Estimates for ideal, clean interfaces

1. P63/mmc Ti3Al(0001) on Fm-3m PrH2(110): ML-r2SCAN+rVV10 ideal work of separation 2.09 J m⁻²